| Crystal | Symmetry | System | Method | Remark | Result |
|---|---|---|---|---|---|
| Gd1 Ge1 K1 S4(0 0 1) | P21 | from the bulk band edges | ML-r2SCAN+rVV10 | - | ionization potential 4.4 eV |
| Al1 Cu1 Rh1 Ti1 | F-43m | - | ML-r2SCAN meta-GGA | without LO-TO splitting | highest zone-center phonon frequency 313 cm⁻¹ |
| Ni3 Sb1(0 0 1) | P-4m2 | - | ML-RPBE | - | work function 4.4 eV |
| Ba1 Ge2 Mg6(1 0 0) | P4/mmm | - | ML-r2SCAN meta-GGA | - | surface energy 0.8 J/m² |
| BaLu2Si3O10 | P21/m | - | ML-HSE06 hybrid DFT | - | predicted band gap 6.6 eV |
| barium orthostannate(0 0 1) | Cmce | from the bulk band edges | ML-HSE06 hybrid DFT | - | ionization potential 6.3 eV |
| Si0.53Ta0.47O2.235 glass | - | - | ML-r2SCAN meta-GGA | a learned potential made the glass | predicted gap with tail states 4.0 eV |
| Ca2 Pt1 Si3 | P6/mmm | - | ML-r2SCAN meta-GGA | - | shear modulus 54 GPa |